Machine-learning estimates, not calculations

crystal  symmetry  system  method  result
C  -  Ni atom at an interstitial site with charge +1, diamond-cubic  ML-predicted r2SCAN  hopping barrier for long-range diffusion 0.92 eV
LaAlO3  R-3c  interstitial gold diffusion, rhombohedral, charge +3  surrogate r2SCAN  activation energy for migration 2.26 eV
ZnO  P63mc  Ti interstitial in the +2 charge state, wurtzite  surrogate r2SCAN  energy barrier for diffusion (excluding formation) 1.13 eV
CdTe  F-43m  Ti_int(+2), zinc-blende  ML-HSE06  migration barrier 1.02 eV
LiTaO3  -  interstitial Sb atom carrying total charge +1, rhombohedral  estimated r2SCAN  diffusion barrier 1.07 eV
θ-Al2O3  -  interstitial Mo with charge 0  ML-r2SCAN  rate-limiting migration barrier 0.49 eV
SnO  P4/nmm  Ti migration by the interstitial mechanism, tetragonal, charge +2  estimated HSE06  migration enthalpy 1.07 eV
SiO2  P3221  Mg in interstitial configuration in the 0 charge state, α-quartz  estimated r2SCAN  long-range migration barrier 0.6 eV
SiC  P63mc  interstitially diffusing In carrying total charge +3, 4H  ML-predicted HSE06  migration barrier 2.32 eV
hafnon, HfSiO4  -  Cu interstitial carrying total charge 0  surrogate r2SCAN  energy barrier for diffusion (excluding formation) 0.18 eV
monoclinic HfO2  -  O-site P with an adjacent O vacancy [+3]  ML-estimated r2SCAN  long-range migration barrier 2.37 eV
YOF  R-3m  interstitially diffusing Ru [0], rhombohedral  ML-predicted r2SCAN  migration barrier 1.59 eV
zinc-blende GaP  -  mobile interstitial Hf with charge +4  ML-r2SCAN  migration enthalpy 2.36 eV
Pt  Fm-3m  vacancy-mediated Pd diffusion, fcc, on Pt's site, paired with a vacancy of Pt  ML-r2SCAN  rate-limiting migration barrier 1.43 eV
WS2  -  +1 state of Cl on interstitial sites, bulk 2H  ML-predicted r2SCAN  activation energy for migration 0.85 eV
Si  -  interstitial Au atom with charge -1, diamond-cubic  ML-predicted HSE06  hopping barrier for long-range diffusion 0.59 eV
La2O3  P-3m1  As atom at an interstitial site in the +5 charge state, hexagonal  ML-r2SCAN  long-range migration barrier 1.89 eV
TiO2  I41/amd  vanadium migration by the interstitial mechanism, anatase, charge +3  surrogate r²SCAN  migration barrier 1.11 eV
WSe2  P63/mmc  migration of interstitial Ni, bulk 2H, charge +2  ML-r2SCAN  migration energy 1.15 eV
ZrO2  P42/nmc  C interstitial, q = +4, tetragonal  ML-predicted r2SCAN  energy barrier for diffusion (excluding formation) 1.55 eV
zinc-blende GaAs  -  Zr in interstitial configuration in the +4 charge state  ML-predicted r2SCAN  activation energy for migration 2.19 eV
TiSi2  -  Sc on Si moving with a neighbouring V_Si, C54  estimated r2SCAN  migration barrier 1.44 eV
Ni  -  As substituting Ni and migrating via a Ni vacancy, fcc  ML-r2SCAN  long-range migration barrier 1.23 eV
InGaAs2  P-4m2  +2 state of Sr atom at an interstitial site, ordered zinc-blende  ML-predicted HSE06  activation energy for migration 1.24 eV
BeO  P63mc  F on O moving with a neighbouring V_O with charge +3, wurtzite  ML-estimated r2SCAN  diffusion barrier 1.84 eV
Ru  -  Cu_Ru–V_Ru pair, hcp  ML-estimated r2SCAN  migration barrier 2.08 eV
Sc2O3  -  interstitial Hf atom in the +4 charge state, bixbyite  surrogate r2SCAN  migration barrier 2.27 eV
Cu2O  Pn-3m  interstitial Au diffusion, cuprite, charge +1  surrogate r2SCAN  migration barrier 0.55 eV
bixbyite Y2O3  -  O-site As with an adjacent O vacancy [-1]  ML-predicted r2SCAN  activation energy for migration 2.89 eV
GaSb  F-43m  substitutional Si on the Ga sublattice diffusing with a Ga vacancy, q = -2, zinc-blende  estimated r2SCAN  migration enthalpy 1.86 eV
ZnTe  F-43m  Fe interstitial in charge state +1, zinc-blende  estimated HSE06  migration barrier 0.43 eV
orthorhombic YF3  -  mobile interstitial Ga in the +1 charge state  ML-r2SCAN  long-range migration barrier 0.87 eV